Machine-learning estimates, not calculations

{"compound": "bulk hexagonal BN", "system": "Fe at a B site paired with substitutional W on the B sublattice", "method": "ML-HSE06", "binding energy (attraction positive) for Fe_B(0) + W_B(+2) → Fe_B–W_B(+2) [eV]": 1.13}
{"compound": "bulk 2H-MoS2", "system": "first-neighbour pair formed by the Mn_Mo substitutional defect and a single N interstitial", "method": "estimated HSE06", "binding energy (positive if they attract) (Mn_Mo(-1) + N_i(0) → Mn_Mo–N_i(-1)) [eV]": 0.49}
{"compound": "cubic In2O3", "system": "C interstitial immediately neighbouring Ca on the In sublattice", "method": "ML-estimated HSE06", "energy lowering upon pairing, Ca_In(-1) + C_i(+2) → Ca_In–C_i(+1) [eV]": 1.36}
{"compound": "SrTiO3", "system": "Zn_int with charge 0, tetragonal", "method": "ML-r2SCAN", "activation energy for migration [eV]": 1.14}
{"compound": "monoclinic HfO2", "system": "complex of substitutional Ni on the Hf sublattice and Sc at a Hf site", "method": "surrogate HSE06", "binding energy (positive if they attract) (Ni_Hf(+1) + Sc_Hf(0) → Ni_Hf–Sc_Hf(+1)) [eV]": 0.53}
{"compound": "4H-SiC", "system": "nearest-neighbour configuration of Be at an interstitial site and the Cr_i defect", "method": "estimated HSE06", "binding energy associated with Be_i(0) + Cr_i(0) → Be_i–Cr_i(0) [eV]": 1.3}
{"compound": "CuAu-I ordered InGaAs2", "system": "complex of Sr occupying one Ga site and the C_As substitutional defect at nearest-neighbour separation, an ordered alloy", "method": "surrogate HSE06", "binding energy (positive if they attract) (C_As(-1) + Sr_Ga(-1) → C_As–Sr_Ga(-2)) [eV]": 0.06}
{"compound": "Hf0.5Zr0.5O2 in hafnia's polar orthorhombic form, with Hf and Zr in alternate (001) planes", "system": "Mg on Hf's site next to a vacancy of Hf", "method": "surrogate HSE06", "remark": "shallow levels aren't counted", "ε(-2/-3) − E_V [eV]": 2.03}
{"compound": "α-quartz SiO2", "system": "first-neighbour pair formed by the Al-on-Si substitution and one Li atom in an interstitial position", "method": "estimated HSE06", "remark": "shallow levels aren't counted", "ε(0/-2) above the valence band maximum [eV]": 7.54}
{"compound": "zinc-blende GaAs", "space_group": "F-43m", "system": "Cu_i defect directly beside a single K interstitial", "method": "estimated HSE06", "remark": "shallow levels aren't counted", "transition level below conduction band (+2/0) [eV]": 0.36}
{"compound": "C-type Sc2O3", "system": "As_Sc-Sn_Sc complex", "method": "surrogate HSE06", "remark": "shallow levels aren't counted", "ε(+1/-1) − E_V [eV]": 4.19}
{"compound": "Ge", "space_group": "Fd-3m", "system": "Sb_int in charge state +1, diamond-cubic", "method": "ML-estimated r2SCAN", "diffusion barrier [eV]": 1}
{"compound": "α-Al2O3", "system": "one Ge atom in place of a host Al atom with In at a site normally held by Al as its nearest neighbour", "method": "surrogate HSE06", "association energy for Ge_Al(+1) + In_Al(0) → Ge_Al–In_Al(+1) [eV]": 0.06}
{"compound": "rutile TiO2", "system": "complex of a Fe_Ti substitution and an In_Ti substitution", "method": "ML-estimated HSE06", "remark": "shallow levels aren't counted", "-1/-2 level, VBM-referenced [eV]": 1.03}
{"compound": "Y2O3", "system": "Ar(i) [0], bixbyite", "method": "ML-predicted r2SCAN", "diffusion barrier [eV]": 1.26}
{"compound": "zircon, ZrSiO4", "system": "complex of a carbon atom occupying a zirconium site and interstitial lithium", "method": "ML-predicted HSE06", "neutral binding energy [eV]": 3.19}